1. Cu2Lu2O5 (P63/mmc), T/K = 300: ML-r²SCAN phonon thermal conductivity parallel to c 8.0 W/mK
2. Ba2PdO3 (C2/c), at 300 K: ML-r2SCAN+U phonon thermal conductivity parallel to c 2.58 W/mK
3. Mg2NiV2O8 (Cmce), at 300 K: ML-r2SCAN+U phonon thermal conductivity parallel to c 9.9 W/mK
4. Ra3Sc2O5Se (P4/mmm), T/K = 300: ML-r²SCAN phonon thermal conductivity parallel to c 1.72 W/mK
5. Na4YErBi2S8 (P1), T/K = 300: ML-r²SCAN phonon thermal conductivity parallel to c 1.12 W/mK
6. AgBGeO4 (I-4), T/K = 300: ML-r2SCAN+rVV10 phonon thermal conductivity parallel to c 5.0 W/mK
7. MgBeS2 (I-42d), T/K = 300: ML-r²SCAN phonon thermal conductivity parallel to c 23.4 W/mK
8. lanthanum metaborate (I-4m2), T/K = 300: ML-r²SCAN phonon thermal conductivity parallel to c 7.2 W/mK